Rough figures, taken from calculations and perturbed at random

1. monoclinic hafnia (P21/c), Sn_{Hf}–Y_{Hf} center: approximate hybrid DFT (HSE06) binding energy E_b for neutral pair from neutral constituents (positive if bound) 0.33 eV